Output of a DFT surrogate for materials that may not exist (not calculations):

When the Vac_O^× defect in lithium protactinium uranium oxide (LiPaUO6) (space group P321) (O-rich) is calculated with ML-r²SCANh, the defect formation energy is 3.79 eV. When lanthanum aluminum gallium oxide (La3AlGa2O9) (space group P63/mmc) is calculated with ML-r2SCAN, the B0 is 179 GPa. When scandium silver arsenide (Sc4Ag7As6) (space group Im-3m) is calculated with ML-r2SCAN, the ΔEf is -0.49 eV/atom. We ran ML-r2SCAN on intermetallic BaRh3Cu2 (space group P6/mmm) and found that its B0 is 128 GPa. We ran ML-r2SCAN on Cd/Zr site exchange in cadmium zirconium nitride (CdZrN2) (space group P3m1) (charge: 0) and found that its formation energy of a pair of neighbouring anti-site defects is 1.47 eV. When amorphous Nb0.87La0.13O2.37 is calculated with ML-r²SCAN+rVV10 (remark: a learned potential made the glass), the ΔE_form is -2.98 eV/atom. When the (11-1) surface plane of tantalum iron germanide (TaFe4Ge6) (space group C2) is calculated with ML-r2SCAN, the surface energy γ is 1.15 J/m2. When cobalt yttrium oxide (CoY2O4) (space group P42/nmc) is calculated with ML-r²SCAN+U, the effective mass (holes) is 4.2 m_e. We ran ML-r2SCAN on BaRa3O4 (space group Cmmm) and found that its average linear thermal expansion coefficient at 300 K is 15.8 ppm/K. We ran ML-r2SCAN on amorphous Sn0.54Te0.34Zr0.12O2 (remark: a learned potential made the glass) and found that its static relative permittivity is 16.1. When In17Ra2P18H7 (space group R3m) is calculated with ML-r2SCAN, the ε∞ (r2SCAN) is 8.9. When lithium calcium rhodium fluoride (LiCaRhF6) (space group C2) is calculated with ML-r2SCAN, the estimated band gap is 2.45 eV. We ran ML-r²SCAN with HSE06 band edges on Nb3Se4 on Si(111) (remark: this method failed a lab check) and found that its n-SBH is 0.38 eV. We ran ML-r2SCAN on Mo0.63Ni0.19Co0.18 glass (remark: a learned potential made the glass) and found that its ΔE_form is 0.25 eV/atom. We ran ML-r²SCAN+rVV10 on amorphous Hf0.64Zr0.17Nb0.14Si0.05O2.07 (remark: a learned potential made the glass) and found that its dens. is 7.73 g/cc. When C2TeSe (space group Pm) (at 300 K) is calculated with ML-r²SCAN+rVV10, the lattice thermal conductivity κ_pure of isotopically pure material is 8.2 W/m·K. We ran ML-r²SCAN+rVV10 on AlAsSe4 (space group I-4) and found that its conduction-band effective mass is 0.64 m_e. We ran ML-r²SCAN+U on OsIrNi2Li4O10 (space group R3) and found that its B0 is 117 GPa. We ran ML-r2SCAN on ZnNa2SbI (space group P21/m) and found that its conduction-band effective mass is 0.38 m_e. When PuBa4Si3Te3S2 (space group I4mm) is calculated with ML-r²SCAN+rVV10, the estimated band gap is 0.00 eV. We ran ML-r2SCAN on the Au3Nb/amorphous Al2O3 interface (remark: a learned potential made the glass) and found that its unrelaxed work of adhesion is 0.67 J/m2. We ran ML-r²SCAN+rVV10 on amorphous Si90La10 oxide (remark: a learned potential made the glass) and found that its ΔE_form is -3.05 eV/atom. We ran ML-r2SCAN on yttrium tantalum molybdenum nitride (Y9Ta20Mo2N34) (space group P4/mmm) and found that its B0 is 278 GPa. When LaSr2SbS6 (space group C2/m) is calculated with ML-r²SCAN+U, the conduction-band effective mass is 0.58 m_e. We ran ML-r²SCAN+rVV10 on half-Heusler YPtSb(110) grown on rock-salt LiF(100) (remark: this method failed a lab check) and found that its work per unit area to separate the interface into two free surfaces is 0.42 J/m2. When Ni0.52Nb0.29Al0.19 glass is calculated with ML-r2SCAN (remark: a learned potential made the glass), the ΔE_form is -0.23 eV/atom. We ran an ML model of the study of a defect (r²SCAN+rVV10, against HSE06's band edges, with one trapped carrier's self-interaction removed) on interstitial H in MgTe (space group F-43m) (remark: further charges may be stable) and found that its defect formation enthalpy at mid-gap EF under the growth conditions most favourable to the defect is 1.96 eV. When barium bismuth lithium selenide (BaBiLiSe3) (space group P21/m) is calculated with ML-r²SCAN+rVV10 (remark: without LO-TO splitting), the highest Γ-point phonon frequency is 321 1/cm. When the 4H SiC(11-20)/defect chalcopyrite ZnIn2Te4(100) interface is calculated with ML-r²SCAN+rVV10 with HSE06 band edges, the valence band step from ZnIn2Te4 to SiC is -0.91 eV. We ran ML-r²SCAN+rVV10 on a two-layer RhSe slab (remark: this method failed a lab check) and found that its energy per unit area required to separate the layers is 0.541 J/m2. We ran ML-r²SCAN+rVV10 on the Tl5AsSe (001) surface (space group P21/m) and found that its WF is 3.63 eV. We ran ML-r²SCAN+rVV10 on the Ta(110)/Nb-terminated NbB2(0001) (aluminium diboride structure) interface (remark: this method failed a lab check) and found that its reversible work per unit area to separate the interface into two free surfaces is 5.48 J/m2.